Machine-learning estimates for materials that may not exist (not first-principles results):

Crystal & Method & Remark & Effective work function [eV] \\
\hline
crystalline Al/a-ZrO2, interfacial oxygen 4.5 nm⁻² & ML-r2SCAN & a learned potential made the glass; this method failed a lab check & 3.53 \\
NbZr/a-ZrO2 & ML-r2SCAN & a learned potential made the glass; this method failed a lab check & 3.78 \\
PdPt on amorphous SiO2 & ML-r2SCAN & a learned potential made the glass; this method failed a lab check & 4.87 \\
crystalline MoTiN2 on amorphous HfO2 with 2 O/nm² between them & ML-r2SCAN & a learned potential made the glass; this method failed a lab check & 4.58 \\
crystalline TiZn/a-HfO2, interfacial oxygen 4.5 nm⁻² & ML-r2SCAN & a learned potential made the glass; this method failed a lab check & 3.88 \\
Ta3Cu/a-HfO2 & ML-r2SCAN & a learned potential made the glass; this method failed a lab check & 3.79 \\
PdCa on amorphous SiO2 & ML-r2SCAN & a learned potential made the glass; this method failed a lab check & 3.03 \\
largely disordered In3La on amorphous HfO2 & ML-r2SCAN & a learned potential made the glass; this method failed a lab check & 3.47 \\
NbTa/a-ZrO2, interfacial oxygen 2 nm⁻² & ML-r2SCAN & a learned potential made the glass; this method failed a lab check & 3.87 \\
Co3Al on amorphous SiO2 & ML-r2SCAN & a learned potential made the glass; this method failed a lab check & 4.11 \\
largely disordered La on amorphous ZrO2 & ML-r2SCAN & a learned potential made the glass; this method failed a lab check & 3.56 \\
crystalline Zr3TiN4/a-Al2O3 & ML-r2SCAN & a learned potential made the glass; this method failed a lab check & 3.13 \\